ML estimates for real and hypothetical materials (not first-principles results):

When KNaBi2W2Se2O16 in I-4 is calculated with ML-HSE, the estimated band gap Eg is 4.38 eV. When the (10-10) face of hexagonal CaRh6Si3Sb in P-6m2, No. 187 is calculated with ML-GGA-PBEsol, the specific surface energy is 1.84 J m-2. We ran ML-r2SCAN with HSE06 band edges on the MgRh/N-terminated diamond(001) interface (remark: this method failed a lab check) and found that its n-type Schottky barrier is 3.39 eV. When orthorhombic sodium vanadium oxide (Na3VO4) in Pmn21, No. 31 is calculated with ML-r²SCAN, the conduction-band effective mass is 12.4 m₀. When the MoSi2/Cd2SeTe(001) interface is calculated with ML-r2SCAN with HSE06 band edges (remark: this method failed a lab check), the n-type Schottky barrier is 0.07 eV. We ran ML-r²SCAN on monoclinic barium calcium tin telluride (Ba3CaSnTe3) in C2/m, No. 12 and found that its E_form is -1.69 eV atom⁻¹. When melt-quenched amorphous Ga24Ge10Te10Se56 (at.%) is calculated with ML-r2SCAN with HSE06's shift (remark: a learned potential made the glass; this method failed a lab check), the estimated Tauc bandgap Eg is 1.35 eV. When trigonal Ba3Tb2Cu6Ge3Se16 in P-3, No. 147 is calculated with ML-GW (G0W0 from HSE06) (remark: 4f levels left out), the estimated band gap Eg is 1.99 eV. When MnSnMo2F16 in R32 is calculated with ML-r2SCAN+rVV10, the estimated band gap Eg is 0.81 eV. We ran ML-PBEsol+U on monoclinic magnesium osmium oxide (MgOsO4) in P2/c, No. 13 (remark: without LO-TO splitting) and found that its maximum zone-center phonon frequency (no LO-TO splitting) is 821 cm^-1. When melt-quenched amorphous P41Te32Se27 (at.%) is calculated with ML-r2SCAN+rVV10 (remark: a learned potential made the glass), the density ρ is 4.34 g/cm³. When substitutional fluorine on the oxygen site in orthorhombic strontium lanthanum indium oxide (SrLaInO4) in Pca21, No. 29 (under the most favorable growth conditions for the defect) is calculated with ML-r2SCAN with HSE06 band edges (remark: further charges may be stable), the midgap formation energy is 0.14 eV. When a-Ni58Hf7Ge29Si6 (at.%) is calculated with ML-r²SCAN (remark: a learned potential made the glass; the modulus is about 15% above a fully relaxed glass's), the modulus of elasticity is 112 GPa. When tetragonal Ca2YZn2 intermetallic in P4/mbm, No. 127 is calculated with ML-r²SCAN, the estimated band gap Eg is 0.00 eV. When amorphous Hf63Zr28La9 oxide is calculated with ML-r²SCAN (remark: a learned potential made the glass), the static dielectric constant ε0 is 21.1. We ran ML-r2SCAN+rVV10 with HSE06 band edges on Ag2ZnSnS4(001) on top of TiP2S6(110) and found that its VBM of Ag2ZnSnS4 relative to TiP2S6 is 1.60 eV. When hexagonal hafnium tin carbide (Hf2SnC) in P63/mmc, No. 194 is calculated with ML-PBEsol with spin–orbit coupling, the intrinsic resistivity at 300 K is 15.0 micro-ohm cm. When Mn6NbIr2Au2 in I4/mmm is calculated with ML-r²SCAN, the plasma frequency is 2.81 eV. When Ag on Ca's site in CaZn2Sb2 in P-3m1 is calculated with ML-HSE (remark: further charges may be stable), the ε(0/−) − Ev is 0.00 eV. When La6ScZn2In9 in Fmmm is calculated with ML-r²SCAN, the estimated band gap Eg is 0.00 eV. We ran ML-r²SCAN on triclinic sodium iridium oxide (Na2IrO3) in P-1, No. 2 and found that its modulus of rigidity (G) is 52 GPa. When rhombohedral Sr2GeSe2Te2 in R3, No. 146 is calculated with ML-r2SCAN+rVV10, the modulus of rigidity (G) is 12.7 GPa. We ran ML-r2SCAN+rVV10 with HSE06 band edges on a PdBi2 contact to 1L-α-In2Se3 (tetrahedral In down) (remark: this method failed a lab check) and found that its n-type Schottky barrier is 0.13 eV. We ran ML-r2SCAN+rVV10 on the (101) surface of La4SnPTe2 in P2/m and found that its specific surface energy is 0.82 J m-2.